ML-r2SCAN+rVV10 and r2SCAN gives ordered Ga2Se2.25S0.75 (Cm) a hydrostatic d coefficient magnitude of 1.6 pC/N.

ML-DFT (r2SCAN) gives LiCu5Rb6Te12 (C2) a cohesive energy per atom of 2.8 eV per atom.

ML-DFT (r2SCAN) predicts that SrCaHf2Co3Si5 (Pbam) has a fraction of incident sunlight absorbed by an opaque specimen of 50 %.

ML-r2SCAN+U gives Li2Cr(SO4)F3 (P-1) an energy offset of the next same-spin conduction band of 0.1 eV.

ML-DFT (r2SCAN) predicts that the (103) surface of CuAlSi2As4 (I-42m) has an estimated surface bandgap Eg of 0.1 eV.

ML-r2SCAN + spin-orbit coupling gives SrCdHf2N4 (Cmcm) a SOC-induced conduction-band spin splitting of 0 meV.

ML-DFT (r2SCAN) gives Ba2Mg6In6CoSn6 (P-4m2) a 633 nm reflectance of 60 %.

ML-r2SCAN+rVV10 with HSE06 band edges gives an O atom occupying a Sb lattice site in Sb2Se3 (antimony selenide) (C2/m) (under the most favorable growth conditions for the defect) (remark: further charges may be stable) a formation energy at the VBM for charge state +1 of 1.4 eV.

ML-DFT (r2SCAN) predicts that Ca2BiNbO6 (Cmc21) has a hydrostatic d coefficient magnitude of 1.7 pC/N.

ML-r2SCAN+rVV10 and r2SCAN gives NaYTe2 (I-42d) a stiffness matrix element C44 of 8 GPa.

ML-r2SCAN shifted to the HSE06 gap predicts that Tl3PuGe2O7 (Cmcm) has an ideal solar cell efficiency for a 0.5 μm thick absorber with direct absorption only of 12 %.

ML-DFT (r2SCAN) gives Mn2Pd4GaSb (R-3m) a charge-current spin polarization Pj of 37 %.

ML-DFT (r2SCAN) gives Na2NiB2O5 (C2/c) a valence band DOS mass of 9 m₀.

ML-DFT (r2SCAN) predicts that CaNbC2 (R-3m) has a longitudinal sound velocity of 7.7 km/s.

ML-DFT (r2SCAN) predicts that NaCuZrS3 (Cmcm) has a Fröhlich coupling constant α for holes of 2.3.

ML-DFT (r2SCAN) gives Nb15GaPd4S7 (P63/mmc) a Re εr at 633 nm wavelength of 0.

ML-r2SCAN+rVV10 shifted to the HSE06 gap predicts that Zn(NO2)F3 (P63/m) has an estimated onset energy in excess of the band gap Eg of 0.11 eV.

ML-hybrid DFT (HSE06) predicts that Cs2Ba2(CO3)3 (I213) has an estimated SOC-corrected band gap of 6.4 eV.

ML-DFT (r2SCAN) gives Ti3Ni4IrO12 (P-1) a magnon bandwidth of 87 meV.

ML-DFT (r2SCAN) gives InTiPd2Cu2Fe2 (P-4m2) an interband imaginary permittivity ε″ at 1 eV of 39.

ML-r2SCAN shifted to the HSE06 gap gives Al5In3AgNO15 (P-1) an estimated onset energy in excess of the band gap Eg of 0.28 eV.

ML-DFT (r2SCAN) gives SrLa3TmGa4 (P4/mmm) an atomic volume of 27 Å3/atom.

ML-r2SCAN+rVV10 and r2SCAN gives ZrNb2Ag6Te8Se2 (P-43m) a maximum g33 over all directions of 91 mV m/N.

ML-HSE06 + spin-orbit coupling gives an InP0.75As0.25/Ga0.875Al0.125Sb heterostructure on InAs(001) an estimated band gap Eg of InAs0.25P0.75 of 0.8 eV.

ML-r2SCAN+rVV10 predicts that RbLiUTe3 (Cmcm) has a ρ of 5.8 g cm⁻³.

ML-r2SCAN+rVV10 with HSE06 band edges gives Na2PtO2(001) [Immm] with a Li2S(111) [Fm-3m] overlayer, fit 3 a CBO (Li2S relative to Na2PtO2) of 0.2 eV.

ML-r2SCAN+rVV10 predicts that C9H4CoBr2O4 (P21/c) has a separation of the two highest valence bands in the VBM spin channel of 0.00 eV.

ML-DFT (r2SCAN) gives Y3Pt4In4 (Immm) a DOS(EF) of 0.51 per eV per atom.

ML-DFT (r2SCAN) predicts that MgTeO4 (P2/c) has a maximum polar-mode LO frequency ωLO of 818 cm^-1.

ML-DFT (r2SCAN) predicts that La2InGe3Rh3Pb (P-4m2) has a √⟨v_F²⟩ of 4.8 ×10⁵ m/s.

ML-DFT (r2SCAN) gives Sc4MgRu3 (P4/mmm) a ferromagnetic stabilization energy relative to the lowest competing magnetic order of -1 meV per magnetic atom.

ML-DFT (r2SCAN) gives Hf2Cr2C5 (C2/c) a smallest principal Drude plasma energy ħω_p of 1.7 eV.